Machine-learning estimates for known or invented materials (not calculations)

- amorphous Fe41Hf37Si22 oxynitride with 24% N: ML-r2SCAN (remark: a learned potential made the glass) static dielectric constant 15.1
- amorphous Hf59Al25W16 oxynitride with 22% N: ML-r2SCAN (remark: a learned potential made the glass) static dielectric constant 17.7
- amorphous lanthanum hafnium zirconium oxynitride (La0.51Hf0.39Zr0.1O1.102N0.429): ML-r2SCAN (remark: a learned potential made the glass) static dielectric constant 24.6
- amorphous silicon calcium oxynitride (Si0.6Ca0.4O0.423N0.785): ML-r2SCAN (remark: a learned potential made the glass) static dielectric constant 11.1